Estimates, from a fitted model

Columns: ML-estimated shear modulus μ [GPa]; ML-estimated mean atomic volume [Å³]; ML-estimated Debye temperature [K]; ML-estimated enthalpy of formation ΔH_f [eV/atom]; ML-estimated Young's modulus [GPa]
Al6Sb, 29.6 20 350 0.00 78
Pnma MoCl6, 6.8 26 172 -0.88 17
Ti3Si0.28Ge0.72C2, 133 12.2 730 -0.90 320
NaAlGe2O6, 67 10.9 579 -2.42 170
AlW4N3, 117 11.6 386 -0.34 300
Ca0.42Pt4Sb10.39Sn1.61, 35.6 25 213 -0.43 90
Cu0.982Mn0.018O2Cl2, 12.0 18.2 219 -0.31 31
As5SiB2, 53 17.2 371 -0.14 130
MgZrSb2Pt2, 54 21 265 -0.98 140
Nd8EuIn4CoCu5, 22.4 25 200 -0.40 60
Fe2.925Ba0.0162Ca0.0648Mg0.069Al1.9Si3O12, 94 9.6 711 -2.76 230
CsCuSiSe3, 10.8 29 166 -0.85 28
Ba4Zr6Sn3Ge5, 36.5 26 242 -0.74 90
In4Ge3Se3, 20.4 26 209 -0.35 51
In0.92Ga0.08As, 29.3 27 247 -0.29 73
YCo, 33.4 20 292 -0.17 90
Mn3SiC2, 108 10.0 630 -0.20 270
Sn1.01P0.99O3, 15.8 16.2 254 -2.00 37
Na2Zn2SiO5, 34.5 12.7 434 -2.33 90
SrFe2, 25.7 20 245 0.17 66
TaReAl, 129 15.5 381 -0.41 320
CrNiGe, 56 12.8 358 -0.25 150
Si2Bi2O7, 44.0 13.9 362 -2.27 110
SbP, 28.2 24 253 -0.04 69